Values estimated by a neural network for real and hypothetical materials.

crystal	space group	case	theory	result
cubic RbSrBO3	No. 198	temperature: 300	ML-r2SCAN meta-GGA	mean lattice thermal conductivity with one isotope of each element at 300 K by the Boltzmann equation in r2SCAN 1.03 W/(m K)
cubic Cr4SiS8	No. 216	T = 300 K	ML-r²SCAN+rVV10	isotopically pure lattice thermal conductivity 15.5 W/(m K)
orthorhombic Ba3LaO3Br3	No. 62	T = 300 K	ML-r²SCAN+rVV10	isotopically pure lattice thermal conductivity 0.96 W/(m K)
monoclinic CrK2F8	No. 12	T = 300 K	ML-r²SCAN+U	isotopically pure lattice thermal conductivity 0.92 W/(m K)
orthorhombic BaSc9MnAu3O21	No. 18	-	ML-r2SCAN meta-GGA	mean lattice thermal conductivity with one isotope of each element at 300 K by the Boltzmann equation in r2SCAN 4.4 W/(m K)
tetragonal HgZnGeS4	No. 82	temperature: 300	ML-r²SCAN+rVV10	mean lattice thermal conductivity with one isotope of each element at 300 K by the Boltzmann equation in r2SCAN 2.33 W/(m K)
InGa2As3	Cmc21	at 300 K	ML-r²SCAN+rVV10	isotopically pure lattice thermal conductivity 18.2 W/(m K)
tetragonal LiCrTeSeO6	No. 115	T = 300 K	ML-r²SCAN+U	isotopically pure lattice thermal conductivity 6.4 W/(m K)
tetragonal LiAgZnSnSe4	No. 82	temperature: 300	ML-r2SCAN meta-GGA	mean lattice thermal conductivity with one isotope of each element at 300 K by the Boltzmann equation in r2SCAN 1.99 W/(m K)
Lu2UWSeO11	R3m	at 300 K	ML-r2SCAN meta-GGA	isotopically pure lattice thermal conductivity 2.14 W/(m K)
orthorhombic ordered Zr2.5Ti2.5Bi5Pt2Rh3	No. 20	temperature: 300	ML-r2SCAN meta-GGA	mean lattice thermal conductivity with one isotope of each element at 300 K by the Boltzmann equation in r2SCAN 4.7 W/(m K)
monoclinic Ca4Gd4LuAl3O16	No. 5	-	ML-r2SCAN meta-GGA	mean lattice thermal conductivity with one isotope of each element at 300 K by the Boltzmann equation in r2SCAN 2.44 W/(m K)
monoclinic Lu2CoNiS2O12	No. 13	T = 300 K	ML-r²SCAN+U	isotopically pure lattice thermal conductivity 2.65 W/(m K)
monoclinic Na4PbGe2Te6	No. 5	T = 300 K	ML-r²SCAN+rVV10	isotopically pure lattice thermal conductivity 0.51 W/(m K)
TlFeF3	Pnma	at 300 K	ML-r²SCAN+U+rVV10	isotopically pure lattice thermal conductivity 1.33 W/(m K)
monoclinic Sr2Yb(BO3)2Cl	No. 11	T = 300 K	ML-r2SCAN meta-GGA	isotopically pure lattice thermal conductivity 1.80 W/(m K)
orthorhombic Rb2NiS2	No. 71	temperature: 300	ML-r²SCAN+rVV10	mean lattice thermal conductivity with one isotope of each element at 300 K by the Boltzmann equation in r2SCAN 3.9 W/(m K)
KLi2Nb2SbO7	C2	temperature: 300	ML-r2SCAN meta-GGA	mean lattice thermal conductivity with one isotope of each element at 300 K by the Boltzmann equation in r2SCAN 3.9 W/(m K)
tetragonal LiGa5S8	No. 111	T = 300 K	ML-r²SCAN+rVV10	isotopically pure lattice thermal conductivity 12.2 W/(m K)
orthorhombic CrCl2	No. 58	T = 300 K	ML-r²SCAN+U+rVV10	isotopically pure lattice thermal conductivity 2.69 W/(m K)
monoclinic CdSnAs2	No. 5	temperature: 300	ML-r2SCAN meta-GGA	mean lattice thermal conductivity with one isotope of each element at 300 K by the Boltzmann equation in r2SCAN 7.1 W/(m K)
orthorhombic SrTi4(PO4)6	No. 36	T = 300 K	ML-r2SCAN meta-GGA	isotopically pure lattice thermal conductivity 1.36 W/(m K)
trigonal CsK2YNb2O8	No. 156	-	ML-r2SCAN meta-GGA	mean lattice thermal conductivity with one isotope of each element at 300 K by the Boltzmann equation in r2SCAN 1.08 W/(m K)
hexagonal SrPtO3	No. 186	T = 300 K	ML-r2SCAN meta-GGA	isotopically pure lattice thermal conductivity 14.0 W/(m K)